These calculated values have been blurred a little, so none is exact.

The upper bound on the migration barrier (within the (1 0 0) plane) for Si migration by the interstitial mechanism in Ga2O3 (C2/m, β-phase, charge +4) (remark: In r2SCAN a form with the displaced host atom further from the guest, or the host further rearranged, lies up to 0.2 eV below the lowest compact form), according to approximate r2SCAN meta-GGA, is 2.7 eV.
Approximate r2SCAN meta-GGA predicts the upper bound on the migration barrier (in all three dimensions) for B migration by the interstitial mechanism in TiSi2 (Fddd, C54) to be about 1.97 eV.
Result for the sulfur–vacancy pair moving on the oxygen sublattice in tetragonal stannous oxide (neutral charge state) (remark: The lowest form's or the saddle's largest moves, in the smaller cell and then in HSE06, add up to over 0.8 Å, so HSE06's value is less sure), approximate r2SCAN meta-GGA level, upper bound on the migration barrier (in all three dimensions): about 2.8 eV.
For tin diffusing interstitially in rutile germania (4+ charge state), the upper bound on the migration barrier (in all three dimensions) expected from approximate r2SCAN meta-GGA is about 3.14 eV.
Result for chromium diffusing interstitially in orthorhombic yttrium trifluoride (neutral charge state, unpaired electrons: 4), approximate r2SCAN meta-GGA level, upper bound on the migration barrier (in all three dimensions): about 1.0 eV.
Note that the approximate r2SCAN meta-GGA upper bound on the migration barrier (within the (0 1 0) plane) for arsenic diffusing interstitially in ordered ferroelectric HZO (5+ charge state) is 2.70 eV.
The approximate r2SCAN meta-GGA prediction for the upper bound on the migration barrier (in all three dimensions) of zinc diffusing interstitially in α-quartz silicon dioxide (2+ charge state) is about 1.5 eV.
Entry for Ti migration by the interstitial mechanism in SnO2 (P42/mnm, rutile, charge +4) (remark: The lowest form's or the saddle's largest moves, in the smaller cell and then in HSE06, add up to over 0.8 Å, so HSE06's value is less sure): approximate r2SCAN meta-GGA upper bound on the migration barrier (in all three dimensions) = about 1.63 eV.
With exchange and correlation described by approximate r2SCAN meta-GGA, the upper bound on the migration barrier (in all three dimensions) for the nitrogen–vacancy pair moving on the oxygen sublattice in θ-aluminum oxide (1- charge state) (remark: At the highest saddle the closed shell isn't the lowest electronic state) is 5.42 eV.
With approximate r2SCAN meta-GGA, the upper bound on the migration barrier (in all three dimensions) for boron diffusing interstitially in 4H-silicon carbide (3+ charge state) is about 3.17 eV.
